At the ML-r²SCAN level, Y2FeAgBa (#123) shows a states at Fermi level of 0.9 per eV per atom.
At the ML-r²SCAN level, InH2PO3 (#5) shows an electron polaron binding of 154 meV.